# ML estimates for real and hypothetical materials

formula	space group	case	functional	remark	result
ordered CdTe$_{0.25}$Se$_{0.75}$	R3m	Cu dopant on a Cd site, at the allowed chemical potentials that minimize its formation energy	ML-r²SCAN+rVV10 with HSE06 band edges	further charges may be stable	formation energy with the Fermi level at midgap 0.35 eV
Ba4CaF10	R-3m	-	ML-r²SCAN	-	effective mass of a hole (m*$_{h}$) 6.8 m_0
NaSi2N3	Cmc21	-	ML-r²SCAN	-	total (electronic + ionic) dielectric constant 8.4
Ag(001)–LiCl(110) (rock salt structure) interface	-	-	ML-r²SCAN+rVV10	this method failed a lab check	work of separation W$_{sep}$ 0.46 J m-2
Ca$_{3}$SiO(110) [Pnma]/CuAlS$_{2}$(101) [I$\bar{4}$2d] stack	-	-	ML-r²SCAN+rVV10	this method failed a lab check	work of separation W$_{sep}$ 1.47 J m-2
single-layer HfS$_{2}$/ZrN(100) interface	-	-	ML-r²SCAN+rVV10	-	unrelaxed work of adhesion 1.74 J m-2
amorphous S$_{26}$Sb$_{18}$Se$_{56}$	-	-	an ML model of a learned potential	-	density 4.20 g/cm^3
TiC(100) [Fm$\bar{3}$m]/BiCuS$_{2}$(100) [Pnma] interface	-	-	ML-r²SCAN+rVV10 with HSE06 band edges	this method failed a lab check	electron Schottky barrier 0.55 eV